Within ML-r²SCAN, Bi1 O5 Ra2 Rb1 (space group Immm, No. 71) is found to have a m_h of 3.4 mₑ.

Ba1 Br16 Ca1 Hg4 Sn1 V1 (space group I4mm, No. 107) was studied in ML-r2SCAN+rVV10, where its m_h equals 5.8 mₑ.

KGaGeO4 (space group I-4) was studied in ML-r²SCAN, where its m_h equals 6.9 mₑ.

Ba1 Ca1 Mn2 O8 Se1 (space group C2/c, No. 15) was studied in ML-r2SCAN+U, where its m_h equals 8.5 mₑ.

Ba1 Cr2 O2 (space group I4_1/amd, No. 141) was studied in ML-r²SCAN, where its m_h equals 2.32 mₑ.

Within ML-r2SCAN+rVV10, Cs7 Ge8 K7 S15 Se3 (space group P-1, No. 2) is found to have a m_h of 8.0 mₑ.

Cl8 F4 Ni3 Pb1 Pd1 Zn1 (space group P-1, No. 2) was studied in ML-r2SCAN+U, where its m_h equals 2.79 mₑ.

Within ML-r²SCAN, Ba2 I1 Na1 O6 (space group Fm-3m, No. 225) is found to have a m_h of 2.97 mₑ.